Learned estimates of DFT results for possibly hypothetical materials (not simulated directly):

* Ga₀.₀₆₂₅In₀.₉₃₇₅As/AlSb₀.₂₅As₀.₇₅ heterostructure, strained to GaAs (110): ML-HSE06 + spin-orbit coupling (remark: this method failed a lab check) electron barrier from the first layer into the second 0.6 eV
* NbPdB [Cmcm], (131) surface: ML-BEEF-vdW, on RPBE's structures adsorption energy of H by BEEF-vdW -0.6 eV
* neptunium telluride Np₃Te₂ [I4/mmm, No. 139], (001) facet: ML-r²SCAN+rVV10 surface energy 0.7 J/m2
* strontium magnesium oxide SrMg₄O₅ [I2₁2₁2₁, No. 24]: ML-r²SCAN+rVV10 shear modulus 77 GPa